A fitted model's guesses for real and hypothetical materials (not calculations).

1. amorphous Al17Te83: ML-r2SCAN with HSE06's shift (remark: a learned potential made the glass; this method failed a lab check) estimated Tauc gap 0.69 eV